Machine-learning estimates (not simulated directly)

When Rh2NiMn in I-4m2, No. 119 is calculated with ML-DFT (r2SCAN), the E is 249 GPa.
We ran ML-DFT (r2SCAN) on Y6Au7V3 in P-4m2, No. 115 and found that its E is 99 GPa.
We ran ML-DFT (r2SCAN) on Pd2Gd in I4/mmm and found that its E is 99 GPa.
We ran ML-DFT (r2SCAN) on Ca4Pr2TiAl6O18 in Cmm2 and found that its E is 148 GPa.